- a-(ZnO)0.46(WO3)0.28(GeO2)0.26: ML-r2SCAN+rVV10 (remark: a learned potential made the glass) density 5.51 g/cm³
- Zr4GeSi3 (space group Pm, no. 6): ML-r2SCAN+rVV10 bulk modulus 147 GPa
- corundum-structured In2O3(11−20) covered by Fe(110): ML-r2SCAN+rVV10 with HSE06 band edges electron barrier -0.68 eV
- R-3m Sr3V2O8(01-12) on P4bm Ba2TiSi2O8(100): ML-r2SCAN+rVV10 (remark: this method failed a lab check) work of separation 1.25 J/m²
- Rh6ScSiAs3 (space group P-6m2, no. 187): ML-r2SCAN energy of formation -0.80 eV/atom
- Sc5Ge2Sb (space group I4/mcm), (101) surface: ML-r2SCAN+rVV10 work function 3.35 eV
- AlZn2O2N (space group Cmc21, no. 36), interstitial H atom: ML-HSE06 (remark: further charges may be stable) transition level above valence band (+1/0) 3.29 eV
- Er2Ni21B6 (space group Fm-3m): ML-r2SCAN phonon-limited resistivity at 300 K 23.0 μΩ cm